Estimated by a model fitted to DFT

Calculations on Pnma SrH2(001) on R-3m YOF(0001) with ML-estimated r2SCAN+rVV10 yield an interface separation energy of 0.71 J m-2. Calculations on Th$_{2}$N$_{2}$Te(101) covered by Co$_{2}$MnAl(100) with ML-estimated r2SCAN+rVV10 (remark: this method failed a lab check: work of separation) yield an interface separation energy of 1.69 J m-2. Calculations on AgMg(110) deposited on thortveitite-structured Y$_{2}$Si$_{2}$O$_{7}$(111) with ML-estimated r2SCAN+rVV10 (remark: this method failed a lab check: a work of adhesion's change between two substrates) yield a work of interfacial separation per unit area of 1.02 J m-2. With ML-estimated r2SCAN+rVV10, we obtain for Pd(111) deposited on Ta-terminated ε-Fe2N-structured Ta$_{2}$N(10$\bar{1}$1) (remark: this method has passed no lab check, and failed one on pairs that react) a work of interfacial separation per unit area of 5.17 J m-2. With ML-estimated r2SCAN+rVV10, we obtain for P21/m HfS3(001) on R-3 MgPdF6(11-20) an interface separation energy of 0.32 J m-2. Calculations on P-3m1 HfTe2(0001) on P63mc AlN(10-10) with ML-estimated r2SCAN+rVV10 (remark: this method failed a lab check: work of separation) yield an interface separation energy of 0.51 J m-2. With ML-estimated r2SCAN+rVV10, we obtain for InOF(101) covered by cubic GeTe(110) an interface separation energy of 0.64 J m-2. Calculations on hexagonal BN(0001) covered by NaI(100) with ML-estimated r2SCAN+rVV10 yield an interface separation energy of 0.24 J m-2. With ML-estimated r2SCAN+rVV10, we obtain for Im-3m Mo(111) on P-3m1 CaMg2N2(0001) (remark: this method failed a lab check: work of separation) an interface separation energy of 2.04 J m-2. With ML-estimated r2SCAN+rVV10, we obtain for Fm-3m ZrN(100) on P63/mmc Mg(0001) an interface separation energy of 1.3 J m-2. With ML-estimated r2SCAN+rVV10, we obtain for FePd(101) covered by TaSi$_{2}$(10$\bar{1}$1) an interface separation energy of 3.64 J m-2. Calculations on PbS(100) covered by bcc W(100) with ML-estimated r2SCAN+rVV10 (remark: this method failed a lab check: work of separation) yield an interface separation energy of 2.7 J m-2.